hexagonal BaTe$_{2}$Ir$_{4}$PdRh (P6$_{3}$/mmc, hexagonal) was studied in ML-r2SCAN, where its permittivity at 633 nm (ε2) equals 21.3. monoclinic NpAsSe (P2$_{1}$, monoclinic) was studied in ML-r2SCAN, where its longitudinal sound speed equals 3.84 km/s. orthorhombic ZrTi$_{2}$S (zirconium titanium sulfide) (Pnma, orthorhombic) was studied in ML-r2SCAN, where its permittivity at 633 nm (ε2) equals 24.5. monoclinic Nb$_{2}$CN (C2/c, monoclinic) was studied in ML-r2SCAN, where its bulk over shear modulus equals 1.68. SrLaMnSe3 (P21/m) was studied in ML-r2SCAN with spin–orbit coupling, where its conduction spin splitting equals 0.0 meV. Within ML-HSE06, orthorhombic Mn$_{2}$V$_{3}$Sn$_{6}$Bi$_{3}$O$_{25}$ (Pbcn, orthorhombic) is found to have a magnetisation of 0.014 T. La5O4(MoO3)2Br3 (C2/m) was studied in ML-r2SCAN with spin–orbit coupling, where its r2SCAN gap with the coupling equals 1.26 eV. K2Se (Fm-3m) was studied in ML-r2SCAN shifted to the HSE06 gap, where its refractive index at long wavelengths equals 1.80. Be2FeSbO6 (P21/c) (at 300 K) was studied in ML-r2SCAN+U, where its lattice thermal conductivity equals 13.5 W/(m K). Within ML-r2SCAN, rhombohedral Sr$_{3}$In(BO$_{3}$)$_{3}$ (R-3, rhombohedral) is found to have a Young's modulus of 118 GPa. Within ML-r2SCAN+rVV10, orthorhombic BaSr$_{8}$Mg$_{3}$S$_{9}$O$_{3}$ (Immm, orthorhombic) is found to have a vibrational free energy (298 K) of -10 meV/atom. Within ML-r2SCAN+rVV10, triclinic Ni$_{5}$MgTe$_{6}$ (nickel magnesium telluride) (P1, triclinic) is found to have a Young's modulus of 60 GPa. orthorhombic AgNbTe$_{3}$ (silver niobium telluride) (Cmcm, orthorhombic) was studied in ML-r2SCAN, where its vibrational free energy (1000 K) equals -486 meV/atom. tetragonal Ag$_{2}$MnGeS$_{4}$ (I-4, tetragonal) was studied in ML-r2SCANh, of the electrons alone, at long wavelengths, where its refractive index equals 2.42. trigonal CsTlSrCl$_{6}$ (cesium thallium strontium chloride) (P-31c, trigonal) was studied in ML-r2SCAN+rVV10, where its predicted band gap with spin-orbit coupling equals 3.05 eV. ZrSc3Ru2 (P4/mmm) was studied in ML-r2SCAN, where its absorption of a small sphere in water (700 to 1350 nm) equals 6.19 μm²/μm³. orthorhombic RaSr$_{2}$S$_{3}$ (radium strontium sulfide) (Immm, orthorhombic) was studied in ML-r2SCAN+rVV10, where its elastic constant (C13) equals 32 GPa. La2TiIr3Sn4 (Pma2) was studied in ML-r2SCAN, where its Young's modulus equals 87 GPa. C11H17NO9Zn (P1) was studied in ML-r2SCAN+rVV10, where its Poisson ratio equals 0.322. tetragonal Nd$_{2}$ScP$_{3}$ (neodymium scandium phosphide) (I4/mmm, tetragonal) was studied in ML-r2SCAN, where its reflectance (633 nm) equals 37.0 %. Within ML-r2SCAN, tetragonal Zr$_{3}$Ge$_{2}$ (zirconium germanide) (P4/mbm, tetragonal) is found to have a bulk over shear modulus of 1.53. Rb4PbSe3 (P4/ncc) was studied in ML-r2SCAN with spin–orbit coupling, where its r2SCAN gap with the coupling equals 1.75 eV. orthorhombic Ra$_{2}$MgTeS$_{2}$ (Pnma, orthorhombic) was studied in ML-r2SCAN+rVV10, where its density equals 5.62 g/cm³. rhombohedral Cs$_{2}$HgMoSeO$_{6}$ (R-3m, rhombohedral) was studied in ML-r2SCAN, where its distance to the next conduction band equals 0.07 eV.